Tl₂UGeO₆ in R3 was studied in ML-r2SCAN+U, where its valence-band hole effective mass equals 1.55 m_0.

Within ML-DFT-r2SCAN, the (101) Ca₂CoAgN surface in P4/mmm is found to have a specific surface energy of 1.12 J m-2.